Surrogate-model predictions for known or invented materials (not simulated directly)

amorphous Al$_{2}$O$_{3}$–Nb$_{2}$O$_{5}$–HfO$_{2}$ (51.8 mol% Al$_{2}$O$_{3}$, 23.7 mol% Nb$_{2}$O$_{5}$, 24.6 mol% HfO$_{2}$) by ML-r²SCAN+rVV10 (remark: a learned potential made the glass) -> energy of formation -3.18 eV/atom
CaHfO3/SrHfO3 on Ba0.5Ca0.5Sn0.75Ti0.25O3(001) by an ML model of a dielectric-dependent hybrid+SOC (remark: this method failed a lab check) -> hole barrier from CaHfO$_{3}$ into SrHfO$_{3}$ 0.10 eV
rhenium (Re) (P6$_{3}$/mmc, #194), dilute limit of Cu doping by ML-r2SCAN meta-GGA -> impurity solution energy relative to its pure element 0.74 eV
R-3c Al2O3(0001) on I4/mmm K2HgO2(001) by ML-r²SCAN+rVV10 with HSE06 band edges -> hole barrier from Al$_{2}$O$_{3}$ into K$_{2}$HgO$_{2}$ -0.09 eV
Zr$_{5}$Sb (C2/m, #12) by ML-r2SCAN meta-GGA -> bulk modulus 98 GPa
AgCa2GaTe4 (I-42m), Ag on Ca's site by ML-HSE06 hybrid DFT (remark: further charges may be stable) -> (0/-) level relative to the valence band maximum 0.31 eV
AuLuS$_{2}$ (R-3m, #166) by ML-HSE06 hybrid DFT -> high-frequency dielectric constant ε$_{∞}$ 5.51
Lu2AuSi (Amm2) by ML-r2SCAN meta-GGA -> bare plasma frequency ω$_{pl}$ 3.36 eV
TiTa$_{3}$W$_{4}$ (Immm, #71) by ML-r2SCAN meta-GGA -> bulk modulus 241 GPa
thulium sesquioxide (Tm$_{2}$O$_{3}$) (Pnma, #62), (1 0 0) slab by ML-r2SCAN meta-GGA (remark: 4f levels left out) -> ionization potential 6.50 eV
LiTl$_{2}$VCl$_{6}$ (C2/m, #12) by ML-r²SCAN+U+rVV10 -> formation enthalpy -1.52 eV/atom
In$_{0.0625}$Al$_{0.875}$Ga$_{0.0625}$Sb/In$_{0.5}$Al$_{0.5}$As heterojunction, coherently strained to (110)-oriented In$_{0.75}$Al$_{0.25}$As by ML-HSE06+SOC (remark: this method failed a lab check) -> electron barrier from In$_{0.0625}$Al$_{0.875}$Ga$_{0.0625}$Sb into In$_{0.5}$Al$_{0.5}$As -0.51 eV
Fm-3m CaS(100) on Fm-3m MgO(100) by ML-r²SCAN+rVV10 with HSE06 band edges -> hole barrier from CaS into MgO 1.21 eV
amorphous Zn$_{42}$Sb$_{23}$Se$_{29}$S$_{6}$ (at.%) by ML-r²SCAN with HSE06's shift (remark: a learned potential made the glass; this method failed a lab check) -> predicted Tauc gap energy E$_{T}$ 1.16 eV
ErGa$_{3}$ on a Si (111) substrate, with interfacial S by ML-r2SCAN meta-GGA -> interfacial energy 0.16 J/m^2
TaSiTiO$_x$N$_y$ glass (Ta:Si:Ti = 41:33:26, O:N = 88:12) by ML-r2SCAN meta-GGA (remark: a learned potential made the glass) -> ΔE$_{f}$ -2.68 eV/atom